# Values estimated by a neural network for materials that may not exist (not calculations)

Crystal & Space group & Case & Method & Remark & Result \\
\hline
Mo host with Co solute at T = 900 K & - & - & ML-r2SCAN & - & free energy of segregation to grain boundaries -1.02 eV \\
NbAs (001)/SrSiO$_{3}$ (10$\bar{1}$) & - & - & ML-r2SCAN+rVV10 with HSE06 band edges & this method failed a lab check & electron barrier 1.50 eV \\
TaB$_{2}$ (0001) on Cs$_{2}$ZrCl$_{6}$ (110) & - & - & ML-r2SCAN+rVV10 & this method failed a lab check & work of separation 0.60 J/m² \\
bcc Cr & - & Se as a dilute alloying solute & ML-r2SCAN & - & heat of solution from its element 1.61 eV \\
PrOBr & P4/nmm & oxygen-on-bromine antisite & ML-HSE06 & further charges may be stable; 4f levels left out & transition level above valence band (+1/0) 1.59 eV \\
amorphous 83.7HfO$_{2}$-8.1La$_{2}$O$_{3}$-8.1Al$_{2}$O$_{3}$ (mol%) & - & - & ML-r2SCAN+rVV10 & a learned potential made the glass & Young's modulus 135 GPa \\
a-ZrO$_{2}$ covered by Rh$_{3}$Ti, with 7 O/nm² at the interface & - & - & ML-r2SCAN & a learned potential made the glass & unrelaxed work of separation 3.66 J/m² \\
Ti$_{3}$Os$_{2}$(112) surface & I4/mmm & - & ML-r2SCAN & - & work function 3.84 eV \\
Ag$_{2}$In$_{2}$Tm$_{4}$SbTe$_{7}$ & P4/mmm & - & ML-r2SCAN & - & plasma energy in r2SCAN 3.23 eV \\
Pt1 Rh1 Sc2 & Cmmm & - & ML-r2SCAN & - & plasma frequency 6.08 eV \\
bilayer MgCl$_{2}$ & - & - & ML-r2SCAN+rVV10 & this method failed a lab check & work of separation 0.168 J/m² \\
Fe$_{2}$Ti(110) surface & Fd$\bar{3}$m & - & ML-r2SCAN & - & work function 4.08 eV \\